Machine-learning estimates, not calculations

Compound	Theory	Remark	W_sep [J m-2]
MoP₂(111) [Cmc2₁] on top of SrAgP(10-12) [P6₃/mmc]	ML-predicted r2SCAN+rVV10	this method failed a lab check: work of separation	1.54
Th(100) [Fm-3m] on top of C(100) [Fd-3m]	ML-predicted r2SCAN+rVV10	this method failed a lab check: work of separation	4.6
In(001) [I4/mmm] on top of Ga₂Te₅(101) [I4/m]	ML-predicted r2SCAN+rVV10	this method failed a lab check: work of separation	0.67
ScGe₂(021) [Cmcm] on top of CsCl(110) [Pm-3m]	ML-predicted r2SCAN+rVV10	this method failed a lab check: work of separation	0.37